Surrogate-model predictions

Within ML-DFT (r2SCAN), migration of the tungsten interstitial in monoclinic HfO2 (6+ charge state) is found to have a migration barrier of 2.43 eV.

Within ML-predicted hybrid DFT (HSE06), a phosphorus–silicon defect pair (P_O–Si_Hf) in HfZrO4 in Pc (an ordered alloy) is found to have a binding energy of the complex (P_O^• + Si_Hf^× → (P_O-Si_Hf)^•, positive if bound) of 1.99 eV.

W migration by the interstitial mechanism in InP in F-43m (zinc-blende, charge +2) was studied in ML-DFT (r2SCAN), where its migration barrier equals 1.26 eV.

An aluminum–tungsten defect pair (Al_Zr–W_Zr) in baddeleyite (ZrO2) was studied in ML-estimated hybrid DFT (HSE06) (remark: shallow levels aren't counted), where its trap level E_t − E_v (+1/+2) equals 0.53 eV.

Within ML-predicted hybrid DFT (HSE06), a lithium–nitrogen defect pair (Li_Al–N_Al) in wurtzite AlN in P6_3mc is found to have a binding energy of the complex (Li_Al′′ + N_Al′′ → (Li_Al-N_Al)′′′′, positive if bound) of -1.21 eV.

A bromine–oxygen defect pair (Br_O–O_i) in β-Ga2O3 was studied in ML-hybrid DFT (HSE06), where its binding energy of the complex (Br_O^• + O_i′′ → (Br_O-O_i)′, positive if bound) equals 1.55 eV.

A carbon–hafnium defect pair (C_N–Hf_Ga) in wurtzite GaN was studied in ML-hybrid DFT (HSE06), where its binding energy of the complex (neutral defects, positive if bound) equals 2.91 eV.

Within ML-predicted hybrid DFT (HSE06), Fe on Al's site next to Na on Al's site in alpha-Al2O3 in R-3c is found to have a binding energy of the complex (Fe_Al^× + Na_Al′ → (Fe_Al-Na_Al)′, positive if bound) of 1.02 eV.